Values estimated by a neural network for known or invented materials.

Al6YLu (P4/mmm) by ML-DFT (r2SCAN) → electronic density of states at the Fermi level N(E$_{F}$) 0.285 per eV per atom
Sr2ZnGe7 (P-4m2) by ML-DFT (r2SCAN) → electronic density of states at the Fermi level N(E$_{F}$) 0.284 per eV per atom
ruthenium tantalum oxide Ru$_{4}$Ta$_{5}$O$_{18}$ (No. 136) by ML-DFT (r2SCAN) → electronic density of states at the Fermi level N(E$_{F}$) 0.160 per eV per atom
Ag1 Cr1 Hf1 Mo3 Rh9 (No. 99) by ML-DFT (r2SCAN) → electronic density of states at the Fermi level N(E$_{F}$) 0.658 per eV per atom